Within ML-r²SCAN, tetragonal Hf₄Ir₃Mn (I4/mmm, tetragonal) is found to have a modulus of rigidity (G) of 72 GPa.

Within ML-r²SCAN, a neutral Cu vacancy (V_Cu) in cubic Cu₁₃Te₃ (Fd3̄m, cubic) (copper chemical potential at its upper limit) is found to have a defect formation enthalpy ΔHf of -0.23 eV.

The (0001) face of rhombohedral LiN₃ (lithium azide) (R3̄m, rhombohedral) (from the bulk band edges) was studied in ML-r²SCAN, where its IP equals 5.83 eV.

Within ML-r²SCAN, Ni3PdPt12 (P4/mmm) is found to have a modulus of rigidity (G) of 79 GPa.